ML-HSE06 + SOC predicts that the Al₀.₇₅Ga₀.₂₅As/MgS heterojunction on a (001) AlAs₀.₈₇₅Sb₀.₁₂₅ substrate (remark: this method failed a lab check) has an electron barrier from the first layer into the second of 0.14 eV.

ML-rev-vdW-DF2 gives MgAl3Pb in P63/mmc an energy of formation of 0.09 eV/atom.

ML-hybrid DFT (HSE06) gives a Fe_Zn center in SrZn₂(AsO₄)₂ in #14 (remark: further charges may be stable) a transition level above valence band (0/-1) of 4.90 eV.

ML-DFT (r2SCAN) gives the (1 1 0) K₃AuSn₄ surface in #59 (from the bulk band edges) an ionization energy of 2.62 eV.

ML-DFT (r2SCAN) gives a TaSi₂ contact on 3C-SiC(110) an interface energy of 2.87 J/m².

ML-DFT (r2SCAN) gives the (1 1 1) RbNbN₂ surface in #227 an ionization energy of 2.71 eV.

ML-r2SCAN+rVV10 with HSE06 band edges predicts that the WC(101̄0)/Cs₂HgO₂(001) interface (remark: this method failed a lab check) has an electron barrier of 2.62 eV.

ML-DFT (r2SCAN) gives the (001) surface of C30H18N6 in P-1 a surface energy of 0.05 J/m2.

ML-r2SCAN+rVV10 gives the (4 0 1̄) AuCuTiS₃ surface in #12 (from the bulk band edges) an ionization energy of 5.55 eV.

ML-hybrid DFT (HSE06) predicts that an Oᵢ center in InBiO₃ in #167 (remark: further charges may be stable) has a transition level above valence band (+1/0) of 0.52 eV.

ML-DFT (r2SCAN) gives Ca2Mg3Si5As10 in Pc a bulk modulus of 56 GPa.

ML-r2SCAN+rVV10 predicts that AgMgSiTe₃ in #12 has a hole mass of 0.59 m_e.